| formula | theory | n-type barrier height [eV] |
|---|---|---|
| Os(0001) on AlPO4(10−12) | ML-r2SCAN+rVV10 with HSE06 band edges | 3.07 |
| In(101) on YAlO3(001) | ML-r2SCAN+rVV10 with HSE06 band edges | 3.24 |
| Ir(001) on corundum-structured Ga2O3(0001) | ML-r2SCAN+rVV10 with HSE06 band edges | 1.94 |
| Ga(010) on polar orthorhombic hafnia-structured HfO2(100) | ML-r2SCAN+rVV10 with HSE06 band edges | 1.76 |
| Cr(110) on BeO(11−20) | ML-r2SCAN+rVV10 with HSE06 band edges | 4.85 |
| Pb(001) on Al2SiO5(101) | ML-r2SCAN+rVV10 with HSE06 band edges | 2.52 |
| Ni(001) on YOF(0001) | ML-r2SCAN+rVV10 with HSE06 band edges | 2.98 |
| K(110) on CaSnO3(001) | ML-r2SCAN+rVV10 with HSE06 band edges | 0.17 |
| Pb(111) on BaWO4(001) (scheelite structure) | ML-r2SCAN+rVV10 with HSE06 band edges | 2.02 |
| Cr(110) on ZnF2(100) | ML-r2SCAN+rVV10 with HSE06 band edges | 1.39 |
| AgMg(110) on Ti-terminated PbTiO3(100) | ML-r2SCAN+rVV10 with HSE06 band edges | 0.37 |
| Pb(111) on Sr-terminated SrSnO3(010) | ML-r2SCAN+rVV10 with HSE06 band edges | 0.58 |
| Y(0001) on KCl(110) (rock salt structure) | ML-r2SCAN+rVV10 with HSE06 band edges | 1.10 |
| TiAl(101) on PbF2(110) | ML-r2SCAN+rVV10 with HSE06 band edges | 2.00 |
| Al(111) on CaCO3(10−14) | ML-r2SCAN+rVV10 with HSE06 band edges | 2.77 |
| Bi(0001) on MgTiO3(10−14) (ilmenite structure) | ML-r2SCAN+rVV10 with HSE06 band edges | 1.21 |